Surrogate-model predictions for materials that may not exist (not first-principles results)

## BiInO3/PbZrxSn1−xO3 (x = 0.25) heterostructure, coherently strained to (001)-oriented La0.5Y0.5ScO3
an ML model of a dielectric-dependent hybrid + spin-orbit coupling results
remark: this method failed a lab check
Ec(PbZr0.25Sn0.75O3) - Ec(BiInO3): -0.28 eV

## Sr0.5Pb0.5TiO3/PbSnO3 on KTa0.5Nb0.5O3(001)
an ML model of a dielectric-dependent hybrid + spin-orbit coupling results
remark: this method failed a lab check
Ec(PbSnO3) - Ec(Sr0.5Pb0.5TiO3): 0.10 eV

## BiAl0.75Ga0.25O3/Ba0.5Sr0.5Hf0.25Ti0.75O3 on SrTiO3(001)
an ML model of a dielectric-dependent hybrid + spin-orbit coupling results
remark: this method failed a lab check
Ec(Ba0.5Sr0.5Hf0.25Ti0.75O3) - Ec(BiAl0.75Ga0.25O3): -0.02 eV

## β-(AlxGa1−x)2O3 (x = 0.25)/β-AlInxGa1−xO3 (x = 0.5) heterostructure, coherently strained to (010)-oriented β-Al0.25Ga1.75O3
an ML model of a dielectric-dependent hybrid + spin-orbit coupling results
remark: this method failed a lab check
Ec(β-AlIn0.5Ga0.5O3) - Ec(β-Al0.5Ga1.5O3): -0.49 eV

## β-Al1.25In0.5Ga0.25O3/β-AlxIn1−xGaO3 (x = 0.75) heterostructure, coherently strained to (001)-oriented β-Ga2O3
an ML model of a dielectric-dependent hybrid + spin-orbit coupling results
remark: this method failed a lab check
Ec(β-Al0.75In0.25GaO3) - Ec(β-Al1.25In0.5Ga0.25O3): 0.00 eV

## β-Al0.5In0.25Ga1.25O3/β-AlInxGa1−xO3 (x = 0.5) heterostructure, coherently strained to (010)-oriented β-Ga2O3
an ML model of a dielectric-dependent hybrid + spin-orbit coupling results
remark: this method failed a lab check
Ec(β-AlIn0.5Ga0.5O3) - Ec(β-Al0.5In0.25Ga1.25O3): -0.19 eV

## KNbO3/Ba0.5Pb0.5Hf0.75Ge0.25O3 heterostructure, coherently strained to (001)-oriented LaScO3
an ML model of a dielectric-dependent hybrid + spin-orbit coupling results
remark: this method failed a lab check
Ec(Ba0.5Pb0.5Hf0.75Ge0.25O3) - Ec(KNbO3): 1.92 eV

## LaScO3/La0.5Bi0.5Al0.25Sc0.75O3 on La0.5Bi0.5Al0.25In0.75O3(001)
an ML model of a dielectric-dependent hybrid + spin-orbit coupling results
remark: this method failed a lab check
Ec(La0.5Bi0.5Al0.25Sc0.75O3) - Ec(LaScO3): -1.64 eV